Li6MoN4 (P4_2/nmc, no. 137), T = 300 K | ML-r2SCAN meta-GGA | 100 × τ_4ph⁻¹/τ_total⁻¹ for heat-carrying modes: 3.6
MgMnSe2 (P-4m2, no. 115), T = 300 K | ML-r2SCAN+rVV10 | 100 × τ_4ph⁻¹/τ_total⁻¹ for heat-carrying modes: 22
Sr3CaO4 (I4/mmm, no. 139), T = 300 K | ML-r2SCAN meta-GGA | 100 × τ_4ph⁻¹/τ_total⁻¹ for heat-carrying modes: 13
Zn4Te3S (Ccce, no. 68), T = 300 K | ML-r2SCAN meta-GGA | 100 × τ_4ph⁻¹/τ_total⁻¹ for heat-carrying modes: 16